Approximate values: calculated results with some random noise added.

Note on the complex formed by Al-site Hf and Al-site Li (Hf$_{Al}$–Li$_{Al}$) in AlN: binding energy for (Hf$_{Al}$–Li$_{Al}$)$^{1+}$ formed from Hf$_{Al}^{1+}$ + Li$_{Al}^{0}$ (positive means attraction) with approximate HSE06 hybrid DFT is about 0.49 eV.
In the case of the complex formed by As on the Ga site and Ga-site Mg (As$_{Ga}$–Mg$_{Ga}$) in GaAs, the binding energy for neutral defects (positive means attraction) from approximate HSE06 hybrid DFT is about 1.31 eV.
We consider interstitial Cr (Cr$_{i}$) diffusion in TiO$_2$ (P4$_2$/mnm, #136, rutile, q = +3, unpaired electrons: 3) (remark: By the program's test, r2SCAN's top is a crossing of two electronic states, and not a smooth saddle), for which the approximate HSE06 hybrid DFT migration barrier E$_m$ in the [0 0 1] direction is 1.6 eV.
Property: change in electron barrier height (ΔΦ$_B$,n); system: In for Si in plane 3 (site 1, with 4 Si as neighbours) at a contact of amorphous Ti0.62Si0.38 on Si, sample 1; approximate r²SCAN (VASP, relaxed, spin orbit: False) value: about 0.25 eV.
Approximate r2SCAN meta-GGA puts the binding energy for (F$_{O}$–Sr$_{Hf}$)$^{2+}$ formed from F$_{O}^{1+}$ + Sr$_{Hf}^{1+}$ (positive means attraction) for the complex formed by O-site F and Hf-site Sr (F$_{O}$–Sr$_{Hf}$) in m-HfO$_2$ (remark: the host may rearrange around F_O–Sr_Hf(+2); a lower state of F_O–Sr_Hf(+2) may be missing; the host may rearrange around Sr_Hf(+1)) at -0.1 eV.
Going by approximate HSE06 hybrid DFT, the binding energy for neutral defects (positive means attraction) for the complex formed by Zr-site Y and the F interstitial (Y$_{Zr}$–F$_{i}$) in monoclinic ZrO$_2$ (remark: Y_Zr–F_i(0) can rearrange into a lower defect; the host may rearrange around Y_Zr–F_i(0); Y_Zr–F_i can rearrange into a lower defect; the host may rearrange around F_i(0); F_i can rearrange into a lower defect) should be about 2.78 eV.
Note on a Ba$_{0.5}$Ca$_{0.5}$Hf$_{0.25}$Sn$_{0.75}$O$_3$/CaHfO$_3$ heterostructure, coherently strained to (001)-oriented KTaO$_3$ (remark: this method failed a lab check: barrier for electrons): conduction band offset E$_c$(second layer) − E$_c$(first layer) with approximate dielectric-dependent hybrid+SOC is 1.8 eV.
The approximate HSE06 hybrid DFT prediction for the binding energy for neutral defects (positive means attraction) of the complex formed by C on the Si site and the H interstitial (C$_{Si}$–H$_{i}$) in 3C-SiC is 2.2 eV.
The short answer is that the approximate HSE06 hybrid DFT binding energy for neutral defects (positive means attraction) for the complex formed by In-site Si and an In vacancy (Si$_{In}$–V$_{In}$) in bixbyite In$_2$O$_3$ is about 2.0 eV.
For a hexagonal BaAg$_5$(10$\bar{1}$0)/cubic GaSb(110) stack (remark: this method failed a lab check: a barrier's change between two metals on one substrate), approximate r²SCAN+rVV10 with HSE06 band edges gives the Schottky barrier height for holes as -0.1 eV.
The approximate r²SCAN (VASP, relaxed) prediction for the segregation energy relative to the bulk of a-Ti$_{0.50}$Si$_{0.50}$/Si (contact sample 11, dopant: P_Si, plane 4, site 1, NN: 4 Si) is about -0.24 eV.
According to approximate r²SCAN+rVV10 with HSE06 band edges, the Schottky barrier height for electrons for a CoSi$_2$(111) contact to MoSi$_2$N$_4$ monolayer (remark: this method failed a lab check: a barrier's change between two contacts, against spectra) equals about 0.75 eV.
The (3+/0) CTL below the CBM that approximate HSE06 hybrid DFT assigns to Ag on Zn's site next to S on O's site in wurtzite ZnO (P63mc) is about 1.86 eV.
